Machine-learning estimates, not calculations

ML-predicted hybrid DFT (HSE06) predicts that a defect pair of a cobalt interstitial defect and a manganese interstitial defect (Coᵢ–Mnᵢ) in diamond cubic silicon has an E_bind (isolated defects minus complex) for Fermi level at the valence band maximum of -0.34 eV. surrogate hybrid DFT (HSE06) gives a defect pair of an indium substitutional on gallium and a lanthanum substitutional on gallium (InGa–LaGa) in beta-gallium oxide an E_bind (isolated defects minus complex) for (In_{Ga}–La_{Ga})× from In_{Ga}× + La_{Ga}× of -0.01 eV. surrogate hybrid DFT (HSE06) gives Ta on La's site next to interstitial Na in hexagonal La2O3 in P-3m1 an E_bind (isolated defects minus complex) for (Ta_{La}–Naᵢ)• from Ta_{La}× + Naᵢ• of 0.33 eV. ML-hybrid DFT (HSE06) gives a defect pair of a zinc substitutional on silicon and a lithium interstitial defect (Zn_{Si}–Liᵢ) in zinc-blende SiGe (an ordered alloy) an E_bind (isolated defects minus complex) for (Zn_{Si}–Liᵢ)′ from Zn_{Si}′′ + Liᵢ• of 0.89 eV. ML-hybrid DFT (HSE06) gives a defect pair of a gallium substitutional on hafnium and a zirconium substitutional on hafnium (GaHf–ZrHf) in zircon-type hafnium silicate an E_bind (isolated defects minus complex) for Fermi level in the middle of the gap of 0.03 eV. ML-predicted hybrid DFT (HSE06) predicts that a defect pair of a calcium substitutional on gallium and a chlorine interstitial defect (Ca_{Ga}–Clᵢ) in wurtzite gallium nitride has an E_bind (isolated defects minus complex) for neutral pair from neutral constituents of 2.92 eV. surrogate hybrid DFT (HSE06) predicts that Ta on B's site next to interstitial F in BN in F-43m has an E_bind (isolated defects minus complex) for (Ta_{B}–Fᵢ)• from Ta_{B}•• + Fᵢ′ of 2.59 eV. surrogate hybrid DFT (HSE06) predicts that a defect pair of an arsenic substitutional on hafnium and a strontium substitutional on hafnium (AsHf–SrHf) in monoclinic hafnium oxide has an E_bind (isolated defects minus complex) for (As_{Hf}–Sr_{Hf})′′′′′ from As_{Hf}′′′ + Sr_{Hf}′′ of -0.87 eV. ML-predicted hybrid DFT (HSE06) predicts that a defect pair of an oxygen vacancy and a lithium interstitial defect (V_{O}–Liᵢ) in α-quartz silica in P3₂21 has an E_bind (isolated defects minus complex) for neutral pair from neutral constituents of 1.42 eV. ML-hybrid DFT (HSE06) predicts that a defect pair of a gallium substitutional on carbon and a nickel interstitial defect (Ga_{C}–Niᵢ) in 4H-silicon carbide has an E_bind (isolated defects minus complex) for (Ga_{C}–Niᵢ)× from Ga_{C}× + Niᵢ× of 1.13 eV. ML-estimated hybrid DFT (HSE06) gives a defect pair of an iron substitutional on aluminum and a zirconium substitutional on aluminum (FeAl–ZrAl) in w-aluminum nitride an E_bind (isolated defects minus complex) for neutral pair from neutral constituents of 2.08 eV. ML-estimated hybrid DFT (HSE06) predicts that a defect pair of a germanium substitutional on silicon and a potassium interstitial defect (Ge_{Si}–Kᵢ) in beta-silicon nitride has an E_bind (isolated defects minus complex) for Fermi level at the conduction band minimum of 0.23 eV. surrogate hybrid DFT (HSE06) predicts that a defect pair of an arsenic substitutional on zinc and a molybdenum substitutional on zinc (AsZn–MoZn) in wurtzite zinc oxide in P6₃mc has an E_bind (isolated defects minus complex) for Fermi level in the middle of the gap of -0.94 eV. ML-estimated hybrid DFT (HSE06) predicts that a defect pair of a niobium substitutional on aluminum and a hydrogen interstitial defect (Nb_{Al}–Hᵢ) in θ-alumina in C2/m has an E_bind (isolated defects minus complex) for neutral pair from neutral constituents of 2.83 eV. ML-estimated hybrid DFT (HSE06) predicts that a defect pair of a zinc substitutional on indium and a chlorine interstitial defect (Zn_{In}–Clᵢ) in bixbyite indium oxide in Ia3̄ has an E_bind (isolated defects minus complex) for (Zn_{In}–Clᵢ)• from Zn_{In}× + Clᵢ• of 0.62 eV. ML-estimated hybrid DFT (HSE06) predicts that a defect pair of magnesium at a substitutional site and scandium at a substitutional site (MgC–ScC) in carbon in Fd3̄m has an E_bind (isolated defects minus complex) for neutral pair from neutral constituents of 6.42 eV. ML-hybrid DFT (HSE06) gives a defect pair of an indium substitutional on molybdenum and an yttrium substitutional on molybdenum (InMo–YMo) in 2H-molybdenum disulfide in P6₃/mmc an E_bind (isolated defects minus complex) for (In_{Mo}–Y_{Mo})′′′ from In_{Mo}′′ + Y_{Mo}′ of -0.65 eV. ML-estimated hybrid DFT (HSE06) gives a defect pair of an arsenic substitutional on germanium and a tin substitutional on germanium (AsGe–SnGe) in rutile germanium dioxide an E_bind (isolated defects minus complex) for Fermi level at the conduction band minimum of 0.01 eV. ML-hybrid DFT (HSE06) predicts that a defect pair of a gallium substitutional on nitrogen and a nitrogen vacancy (GaN–VN) in disilicon dinitride oxide in Cmc2₁ has an E_bind (isolated defects minus complex) for (Ga_{N}–V_{N})• from Ga_{N}× + V_{N}• of 1.37 eV. ML-hybrid DFT (HSE06) gives a defect pair of a carbon interstitial defect and a hydrogen interstitial defect (Cᵢ–Hᵢ) in zinc-blende gallium phosphide in F4̄3m an E_bind (isolated defects minus complex) for (Cᵢ–Hᵢ)× from Cᵢ′ + Hᵢ• of 2.22 eV. ML-hybrid DFT (HSE06) predicts that a defect pair of a chlorine substitutional on sulfur and a vanadium interstitial defect in tungstenite (tungsten disulfide) in P6₃/mmc has an E_bind (isolated defects minus complex) for (Cl_{S}–vanadiumᵢ)•• from Cl_{S}• + vanadiumᵢ• of -0.22 eV. surrogate hybrid DFT (HSE06) gives a defect pair of an aluminum substitutional on zirconium and a hafnium vacancy (AlZr–VHf) in HZO in Pc (an ordered alloy) an E_bind (isolated defects minus complex) for (Al_{Zr}–V_{Hf})′′′′′ from Al_{Zr}′ + V_{Hf}′′′′ of -0.07 eV. surrogate hybrid DFT (HSE06) predicts that a defect pair of a phosphorus substitutional on zinc and a manganese interstitial defect (P_{Zn}–Mnᵢ) in zinc-blende ZnSe has an E_bind (isolated defects minus complex) for Fermi level at the valence band maximum of -0.38 eV. estimated hybrid DFT (HSE06) predicts that a defect pair of a carbon substitutional on arsenic and a chromium interstitial defect (C_{As}–Crᵢ) in zinc-blende gallium arsenide in F4̄3m has an E_bind (isolated defects minus complex) for neutral pair from neutral constituents of 1.54 eV.